Machine-learning estimates:

We ran ML-r2SCAN meta-GGA on scandium copper ruthenium nitride (Sc6CuRuN2) (space group #221) and found that its formation energy is -1.01 eV/atom. We ran ML-PBEsol + spin-orbit coupling on scandium palladium silicide (Sc2Pd3Si2) (space group #55) and found that its electron-phonon resistivity at 300 K is 68 μΩ-cm. We ran ML-r2SCAN+rVV10 on Fm-3m MgSe(100) on Fd-3m C(100) (remark: this method failed a lab check) and found that its work of separation is 1.52 J m-2. We ran ML-r2SCAN+rVV10 on the Sb2O3(100) (valentinite type)–Bi(0001) interface (remark: this method failed a lab check) and found that its work of separation is 0.19 J m-2. We ran ML-r2SCAN meta-GGA on strontium iron copper germanide (Sr2Fe3CuGe4) (space group #115) and found that its estimated bandgap is 0.00 eV. When Zn6LuY7Rb6O21 (space group #148) is calculated with ML-r2SCAN meta-GGA, the electron band mass is 0.49 m0. When a vacant P site (VP) in sodium beryllium phosphide (Na4BeP2) (space group #166) (growth conditions giving the lowest defect formation energy) is calculated with ML-r2SCAN with HSE06 band edges (remark: further charges may be stable), the formation energy with the Fermi level at midgap is 0.84 eV. We ran ML-HSE06 hybrid DFT on the (110) surface plane of magnesium chromium rhodium sulfide (MgCrRhS4) (space group #74) (from the bulk band edges) and found that its VBM depth below vacuum is 6.12 eV. When the (102) surface plane of Co2Ga2Sc8P2Se3 (space group #129) is calculated with ML-RPBE, the ΔE_OOH* (RPBE) is 2.00 eV. We ran ML-r2SCAN meta-GGA on intermetallic Y5Co4Rh2Au10 (space group #10) and found that its intraband plasma frequency is 2.74 eV. When a neutral vacant vanadium site (Va_{V}) in scandium vanadium carbide (Sc5VC6) (space group #12) (V-rich regime) is calculated with ML-r2SCAN meta-GGA, the ΔE_f is 4.55 eV. We ran ML-r2SCAN meta-GGA on the (110) surface plane of magnesium nickel oxide (Mg4NiO5) (space group #71) and found that its sulfur adsorption energy calculated with the r²SCAN functional is 0.78 eV. When Al3Se7P (space group #107) is calculated with ML-HSE06 hybrid DFT, the estimated bandgap is 2.53 eV. We ran ML-r2SCAN meta-GGA on PbZr on amorphous Al2O3 (remark: a learned potential made the glass; this method failed a lab check) and found that its eWF is 4.05 eV. When intermetallic MnFeIr4Al4 (space group #166) is calculated with ML-r2SCAN meta-GGA, the shear modulus G is 119 GPa. We ran ML-r2SCAN meta-GGA on manganese ruthenium bromide (Mn2Ru2Br) (space group #12) and found that its intraband plasma frequency is 2.34 eV. We ran ML-r2SCAN+rVV10 on the (011) surface plane of CO2 (carbon dioxide) (space group #19) and found that its surface formation energy is 0.13 J m-2. When the LaAlO3(110) [Pm-3m]/ZnSe(110) [F-43m] heterojunction is calculated with ML-r2SCAN+rVV10 with HSE06 band edges, the VBO (LaAlO3 − ZnSe) is -2.44 eV. When Ba3Sc5Al5Zn4 (space group P4/mmm) is calculated with ML-r2SCAN meta-GGA, the shear modulus G is 27.4 GPa. When the (21-30) surface plane of intermetallic SrIn5 (space group #191) is calculated with ML-r2SCAN+rVV10, the workfunction is 3.70 eV. We ran ML-r2SCAN meta-GGA on intermetallic LaRuIn5 (space group #123) and found that its bulk modulus K is 73 GPa. We ran ML-HSE06 + spin-orbit coupling on the interface of In0.4375Al0.5625As0.375P0.625 with In0.5625Al0.4375As0.75Sb0.25, strained to GaAs (110) (remark: this method failed a lab check) and found that its VBO (In0.4375Al0.5625As0.375P0.625 − In0.5625Al0.4375As0.75Sb0.25) is -0.94 eV. When cesium thallium indium antimonide (Cs4TlInSb4) (space group #62) is calculated with ML-r2SCAN+rVV10, the electron band mass is 1.06 m0. We ran ML-r2SCAN meta-GGA on Ga5O4F7 (space group #41) and found that its hole effective mass is 3.2 m0. We ran ML-r2SCAN meta-GGA on crystalline Sc/a-ZrO2 (remark: a learned potential made the glass) and found that its work of separation W_sep without relaxation is 5.22 J m-2. We ran ML-r2SCAN meta-GGA on the Na–Cd exchange defect in Cd2NaBS4 (space group #121) (charge: 0) and found that its site-exchange energy for two neighboring atoms is 0.64 eV. We ran ML-r2SCAN meta-GGA on the (11-20) surface of KBiIn2Cl6 (space group R3) and found that its surface formation energy is 0.10 J m-2. When a-(SnO2)0.714(Ga2O3)0.19(GeO2)0.095 is calculated with ML-r2SCAN+rVV10 (remark: a learned potential made the glass), the E is 126 GPa. When P4/nmm PrOBr(001) on P21/c Ba2Bi2O5(100) is calculated with ML-r2SCAN+rVV10 with HSE06 band edges (remark: 4f levels left out), the VBO (PrOBr − Ba2Bi2O5) is -1.55 eV. We ran ML-r2SCAN with HSE06 band edges on an O-on-Cr antisite defect (OCr) in barium chromium oxide (BaCr2O4) (space group #227) (growth conditions giving the lowest defect formation energy) (remark: further charges may be stable) and found that its formation energy with the Fermi level at midgap is 3.26 eV. We ran ML-r2SCAN meta-GGA on CaCu2ZrO4 (space group Pbcm) and found that its formation energy is -2.38 eV/atom. When N incorporated on the S sublattice (NS) in Ag2MgCSeS3 (space group #1) is calculated with ML-HSE06 hybrid DFT (remark: further charges may be stable), the (-1/0) defect level above the top of the valence band is 0.40 eV.